Machine-learning estimates, not calculations

compound & method & remark & result \\
\hline
cubic Cs$_2$SnCl$_6$(100) covered by cubic MgAu(100) & ML-predicted r²SCAN+rVV10 & this method failed a lab check: work of separation & work of separation (WoS) 0.3 J/m² \\
WC-type MoP(0001) covered by hexagonal Co(0001) & ML-predicted r²SCAN+rVV10 & - & work of separation (WoS) 4.9 J/m² \\
cubic CsCl(100) covered by AlB2-type YSi$_2$(10$\bar{1}$0) & ML-predicted r²SCAN+rVV10 & this method failed a lab check: work of separation & work of separation (WoS) 0.4 J/m² \\
Be(0001)/Ta$_2$C(01$\bar{1}$2) interface & ML-predicted r²SCAN+rVV10 & this method has passed no lab check, and failed one on pairs that react & interfacial cleavage energy 3.5 J/m² \\
orthorhombic SrZnO$_2$(101) covered by tetragonal CuAlSe$_2$(110) & ML-predicted r²SCAN+rVV10 & - & work of separation (WoS) 1 J/m² \\
cubic BeSe(110) covered by hexagonal AlB$_2$(10$\bar{1}$2) & ML-predicted r²SCAN+rVV10 & this method failed a lab check: work of separation & work of separation (WoS) 0.5 J/m² \\
β′-NbRu(110) covered by hexagonal PtSb(10$\bar{1}$0) & ML-predicted r²SCAN+rVV10 & - & work of separation (WoS) 3 J/m² \\
B2 TbMg(111) covered by hexagonal Ta$_5$N$_6$(0001) & ML-predicted r²SCAN+rVV10 & - & work of separation (WoS) 3.5 J/m² \\
cubic CsCl(100) covered by trigonal Ti$_2$O(10$\bar{1}$0) & ML-predicted r²SCAN+rVV10 & this method failed a lab check: work of separation & work of separation (WoS) 0.9 J/m² \\
orthorhombic Rb$_2$ZnCl$_4$(001) covered by TaN(11$\bar{2}$0) (P$\bar{6}$2m) & ML-predicted r²SCAN+rVV10 & this method failed a lab check: work of separation & work of separation (WoS) 0.3 J/m² \\
Fm-3m Cu(110) on Pnma Cr3C2(001) & ML-predicted r²SCAN+rVV10 & - & work of separation (WoS) 3.6 J/m² \\
Pnma YCrO3(100) on Pm-3m LaAlO3(110) & ML-predicted r²SCAN+rVV10 & - & work of separation (WoS) 3.5 J/m² \\
P4/nmm LaSF(001) on Fddd RuGa2(001) & ML-predicted r²SCAN+rVV10 & - & work of separation (WoS) 1.2 J/m² \\
P63/mmc Sr(10-11) on Fm-3m Mg2Ge(111) & ML-predicted r²SCAN+rVV10 & this method failed a lab check: work of separation & work of separation (WoS) 0.9 J/m² \\
hexagonal K$_3$As(0001) covered by trigonal Co$_2$AlSi$_2$(01$\bar{1}$1) & ML-predicted r²SCAN+rVV10 & this method failed a lab check: work of separation & work of separation (WoS) 0.7 J/m² \\
P-3m1 PdTe2(0001) on Cmcm NbB(111) & ML-predicted r²SCAN+rVV10 & - & work of separation (WoS) 2 J/m² \\